Estimated by a model fitted to DFT

* wurtzite BeO, La occupying one Be site directly beside B substituting for Be: ML-predicted HSE06 (remark: shallow levels aren't counted) +2/0 level below the conduction band minimum 3.17 eV
* 4H-SiC (P63mc), Ag_C-N_i complex: estimated HSE06 (remark: shallow levels aren't counted) charge transition level (-1/-2) below the conduction band minimum 0.84 eV
* litharge-type SnO, complex of K occupying one Sn site and Cr at an interstitial site at nearest-neighbour separation: ML-HSE06 binding energy (positive if they attract) (K_Sn(-1) + Cr_i(+2) → K_Sn–Cr_i(+1)) 0.74 eV
* YF3 (Pnma), Sb migration by the interstitial mechanism, orthorhombic, charge +3: surrogate r2SCAN activation energy for migration 1.54 eV
* diamond cubic Si (Fd3̄m), vanadium interstitial neighboring a substitutional As impurity: ML-HSE06 (remark: shallow levels aren't counted) (+2/+1) double donor level below the conduction band 0.6 eV
* zinc-blende InP (F-43m), Mg on In's site next to interstitial Ni: ML-estimated HSE06 complex binding energy for total charge 0 0.56 eV
* 2H-AlN, Hf_Al substitution next to tin on the aluminum site: ML-predicted HSE06 (remark: shallow levels aren't counted) -1/-2 charge-state transition energy above the VBM 5.39 eV
* α-quartz SiO2, Cr interstitial and the Sc-on-Si substitution on neighbouring sites: ML-estimated HSE06 (remark: shallow levels aren't counted) 0/-1 level relative to the VBM 5.79 eV
* c-In2O3, interstitial H next to interstitial Na: surrogate HSE06 binding energy at E_F = the host's own trapped hole's level -0.21 eV
* β-Ga2O3, beryllium replacing a gallium atom next to interstitial fluorine: surrogate HSE06 (remark: shallow levels aren't counted) ε(0/-1) referenced to the valence band edge 1.57 eV
* polar orthorhombic HfO2, nearest-neighbor pair of sulfur replacing an oxygen atom and a La_Hf substitution: surrogate HSE06 pair binding energy at total charge +5 1.6 eV
* 2H-WSe2 (P63/mmc), nearest-neighbor pair of rhenium replacing a tungsten atom and fluorine replacing a selenium atom: surrogate HSE06 (remark: shallow levels aren't counted) (+2/+1) level measured from the valence band maximum 0.23 eV
* GaN (P63mc), lithium hopping via vacancies, wurtzite, on Ga's site, paired with a vacancy of Ga, charge -5: ML-r2SCAN activation energy for migration 1.95 eV
* cuprite Cu2O, Zn on Cu's site next to interstitial K: estimated HSE06 Fermi-level-dependent binding energy at the valence band's top -0.37 eV
* GeO2, Fe(i)^+2, rutile: ML-r2SCAN hopping barrier for long-range diffusion 0.62 eV
* In0.5Ga0.5As, with In and Ga in alternate (001) planes (the real alloy is mostly random), P-on-In substitution adjacent to the Li-on-In substitution: ML-HSE06 E_B (neutral) 2.01 eV